Within ML-r2SCAN with HSE06's shift, amorphous Ge28Sb35As15Te22 (remark: a learned potential made the glass; this method failed a lab check) is found to have an estimated Tauc gap of 0.3 eV.
Ge19Sb28S53 glass was studied in ML-r2SCAN with HSE06's shift (remark: a learned potential made the glass; this method failed a lab check), where its estimated Tauc gap equals 1.2 eV.
32.6B2O3·51.9SiO2·15.6Y2O3 glass was studied in ML-r2SCAN with HSE06's shift (remark: a learned potential made the glass; this method failed a lab check), where its estimated Tauc gap equals 6.8 eV.
As65Sb8Te17Se10 glass was studied in ML-r2SCAN with HSE06's shift (remark: a learned potential made the glass; this method failed a lab check), where its estimated Tauc gap equals 0.7 eV.
Within ML-r2SCAN with HSE06's shift, amorphous In81Ni15Zr4 oxide (remark: a learned potential made the glass; this method failed a lab check) is found to have an estimated Tauc gap of 2.2 eV.
54.6WO3·36.1ZnO·9.3In2O3 glass was studied in ML-r2SCAN with HSE06's shift (remark: a learned potential made the glass; this method failed a lab check), where its estimated Tauc gap equals 4.1 eV.
Within ML-r2SCAN with HSE06's shift, amorphous Ge57Zn30Ni13 oxide (remark: a learned potential made the glass; this method failed a lab check) is found to have an estimated Tauc gap of 3.6 eV.
Ge35Te10S55 glass was studied in ML-r2SCAN with HSE06's shift (remark: a learned potential made the glass; this method failed a lab check), where its estimated Tauc gap equals 1.6 eV.
amorphous Sr61P25Fe14 oxide was studied in ML-r2SCAN with HSE06's shift (remark: a learned potential made the glass; this method failed a lab check), where its estimated Tauc gap equals 4.7 eV.
37.8Al2O3·42.5TeO2·19.7Nb2O5 glass was studied in ML-r2SCAN with HSE06's shift (remark: a learned potential made the glass; this method failed a lab check), where its estimated Tauc gap equals 4.1 eV.
71B2O3·15P2O5·14Al2O3 glass was studied in ML-r2SCAN with HSE06's shift (remark: a learned potential made the glass; this method failed a lab check), where its estimated Tauc gap equals 7.7 eV.
Within ML-r2SCAN with HSE06's shift, 28.5Al2O3·34.7BaO·26.4SiO2·10.4La2O3 glass (remark: a learned potential made the glass; this method failed a lab check) is found to have an estimated Tauc gap of 5.8 eV.
amorphous Si77Fe19B4 oxynitride with 14% N was studied in ML-r2SCAN with HSE06's shift (remark: a learned potential made the glass; this method failed a lab check), where its estimated Tauc gap equals 4.6 eV.
Within ML-r2SCAN with HSE06's shift, 29.4B2O3·28.6La2O3·31.9ZrO2·10.1Al2O3 glass (remark: a learned potential made the glass; this method failed a lab check) is found to have an estimated Tauc gap of 5.7 eV.
As43Sb33Te24 glass was studied in ML-r2SCAN with HSE06's shift (remark: a learned potential made the glass; this method failed a lab check), where its estimated Tauc gap equals 0.4 eV.
Within ML-r2SCAN with HSE06's shift, 62.1SnO2·24.2Al2O3·13.7ZnO glass (remark: a learned potential made the glass; this method failed a lab check) is found to have an estimated Tauc gap of 2.9 eV.
Within ML-r2SCAN with HSE06's shift, 74.2TiO2·14.5Ta2O5·11.3La2O3 glass (remark: a learned potential made the glass; this method failed a lab check) is found to have an estimated Tauc gap of 4.2 eV.
Nb11Ge54S35 glass was studied in ML-r2SCAN with HSE06's shift (remark: a learned potential made the glass; this method failed a lab check), where its estimated Tauc gap equals 0.8 eV.
Within ML-r2SCAN with HSE06's shift, 49.3Y2O3·50.7ZrO2 glass (remark: a learned potential made the glass; this method failed a lab check) is found to have an estimated Tauc gap of 5.3 eV.
Ga6Ge29As18Te47 glass was studied in ML-r2SCAN with HSE06's shift (remark: a learned potential made the glass; this method failed a lab check), where its estimated Tauc gap equals 0.6 eV.
Within ML-r2SCAN with HSE06's shift, amorphous Al87Hf7Mg6 oxide (remark: a learned potential made the glass; this method failed a lab check) is found to have an estimated Tauc gap of 5.8 eV.
Within ML-r2SCAN with HSE06's shift, amorphous Si52Co26B16Zr6 oxide (remark: a learned potential made the glass; this method failed a lab check) is found to have an estimated Tauc gap of 4.8 eV.
Hf47Y28Te4Se21 glass was studied in ML-r2SCAN with HSE06's shift (remark: a learned potential made the glass; this method failed a lab check), where its estimated Tauc gap equals 2.6 eV.
amorphous Ga53K32Ti15 oxide was studied in ML-r2SCAN with HSE06's shift (remark: a learned potential made the glass; this method failed a lab check), where its estimated Tauc gap equals 4.2 eV.